Neither calculated nor measured, every value below is a machine-learned model's estimate of what the named method would find. Some random noise has been added.

As for one zinc atom in place of a host Ge atom at the plane of contact between Ta (bcc) and Ge(111) (remark: an idealized interface), the segregation energy (negative when the best interface site is more stable than a site inside the semiconductor) with ML-r²SCAN comes out at -0.1 eV.
In ML-r²SCAN, the interfacial segregation energy associated with an extra boron atom between lattice sites at the interface that Si(111) forms with Nb3Ge (remark: an idealized interface) is about -3.77 eV.
Using ML-r²SCAN, we find that the interface segregation energy for nitrogen at a site normally held by Ge placed at the ZrSi2-on-Ge(100) interface (remark: an idealized interface) is -3.6 eV.
If ML-r²SCAN is used for sulfur substituting for Si at the junction of Mo3Ga and Si(110) (remark: an idealized interface), the resulting interface segregation energy is -2.7 eV.
With exchange and correlation described by ML-r²SCAN, the bulk-to-interface segregation energy for an interstitial carbon atom at the boundary between Si(100) and a film of Ta0.7Ga0.3O2.2 (remark: an idealized interface; a learned potential made the glass) is about -2.75 eV.
The ML-r²SCAN functional places the interface segregation energy for an extra manganese atom between lattice sites at the junction of RhGe and Ge(100) (remark: an idealized interface) at -3.1 eV.
